amorphous Si90C10 oxide was studied in ML-r2SCAN with HSE06's shift (remark: a learned potential made the glass; this method failed a lab check), where its index of refraction at 633 nm equals 1.47.
Within ML-r2SCAN with HSE06's shift, amorphous Hf59Si31Zr10 oxide (remark: a learned potential made the glass; this method failed a lab check) is found to have an index of refraction at 633 nm of 1.91.
amorphous hafnium aluminum oxynitride (Al/(Hf+Al) = 0.49, N/(N+O) = 0.17) was studied in ML-r2SCAN with HSE06's shift (remark: a learned potential made the glass; this method failed a lab check), where its index of refraction at 633 nm equals 2.03.
amorphous Hf0.69Ta0.2Nb0.06Al0.05O2.105 was studied in ML-r2SCAN with HSE06's shift (remark: a learned potential made the glass; this method failed a lab check), where its index of refraction at 633 nm equals 2.10.